1. FeGa2V3 in Cmmm, orthorhombic: ML-r2SCAN unscreened Drude plasma frequency ħω_p 2.4 eV
2. CaPdSi2Zn in I-4m2, tetragonal: ML-r2SCAN unscreened Drude plasma frequency ħω_p 5.3 eV
3. Be2Ga2Ir in C2, monoclinic: ML-r2SCAN unscreened Drude plasma frequency ħω_p 4.2 eV
4. Al3CsGe2Si2Y2 in C2/m, monoclinic: ML-r2SCAN unscreened Drude plasma frequency ħω_p 2.4 eV
5. Al16InPd12Zn3 in P-4m2, tetragonal: ML-r2SCAN unscreened Drude plasma frequency ħω_p 5.8 eV
6. IrLi2MoRu3Te3 in R3, rhombohedral: ML-r2SCAN unscreened Drude plasma frequency ħω_p 2.1 eV
7. AsCo5Cr in I4/m, tetragonal: ML-r2SCAN unscreened Drude plasma frequency ħω_p 3.4 eV
8. Ag4ScSn5 in P4/mmm, tetragonal: ML-r2SCAN unscreened Drude plasma frequency ħω_p 5.6 eV